crystal  functional  φBn [eV]
interface between In(101) and β-NaFeO2-type MgSiN₂(100)  ML-r2SCAN+rVV10 with HSE06 band edges  3.1